Output of a DFT surrogate for possibly hypothetical materials (not first-principles results)

ML-HSE run on In2Ag3Po3 [Imm2] finished: predicted band gap = 0.0 eV
ML-r2SCAN+rVV10 run on Ge16H11Cl2BrOS [P-1] finished: mh = 1.4 m_0
ML-r2SCAN+rVV10 run on K2Rb4UPaTe8 [P2/m] finished: predicted band gap = 0.6 eV
an ML model of a dielectric-dependent hybrid+SOC run on SrZrxTi1−xO3 (x = 0.5)/BaZrxSn1−xO3 (x = 0.75) interface grown on SrZr0.5Ti0.5O3(001) (remark: this method failed a lab check) finished: conduction band offset Ec(BaZr0.75Sn0.25O3) − Ec(SrZr0.5Ti0.5O3) = 1.0 eV
ML-r2SCAN with HSE06's shift run on amorphous Ni88Hf12 oxide (remark: a learned potential made the glass; this method failed a lab check) finished: predicted optical gap E_opt from Tauc extrapolation = 4.1 eV
ML-r2SCAN, averaged at 300 K, over all directions run on LiAlSe2 (lithium aluminum selenide) [Pna21] finished: mean hole effective mass mh* = 1.4 m_0
ML-r2SCAN+rVV10 run on YPtSb(110) [F-43m]/NaI(100) [Fm-3m] interface, coincidence cell 2 (remark: this method failed a lab check) finished: work per unit area to separate the interface into two free surfaces = 0.5 J/m^2
ML-HSE run on Al2GeTe4 [Cccm] finished: optical dielectric constant = 11